The following values are all machine-learning estimates of the named functional's results, rather than calculations or measurements. Some random noise has been added.

ML-estimated r²SCAN predicts the work of separation after relaxation for PtCoO₂(011̄2) (delafossite structure) coated with Pd(001), with H at an areal density of 8.7 nm^-2 at the boundary (remark: not checked against measurements) to be 1.3 J m⁻².
With exchange and correlation described by ML-estimated HSE, the binding energy (neutral defects, energy released on pairing) for a nearest-neighbor Zr_i–Co_Ge pair in zinc blende Si0.5Ge0.5 (ordered alloy) is 2.5 eV.
The table lists the ML-estimated HSE binding energy (positive if they attract) (between neutral defects) for Ag on Ge's site next to Sb on O's site in rutile GeO2 (P42/mnm) as 4.0 eV.
Note that the ML-estimated HSE interstitial binding energy (relative to the existing neutral cluster and a distant neutral interstitial, positive if bound) for one W atom in an interstitial position trapped by the Sb3V cluster in Si-I is about 1.9 eV.
Using ML-estimated r2SCAN+rVV10, we find that the relaxed interfacial work of separation for the Al(001)/Mo₂C(110) (ζ-Fe2N structure) boundary decorated with Si at a coverage of 0.19 ML (remark: this method has passed no lab check, and failed one on pairs that react) is 3.0 J m⁻².
The ML-estimated r²SCAN data give the segregation energy (dopant energy at the best interface site minus that inside the semiconductor) for a single Nb interstitial at the interface that Si(001) forms with MgIn (relaxed from COD 1538230) (remark: an idealized interface) as -1.39 eV.
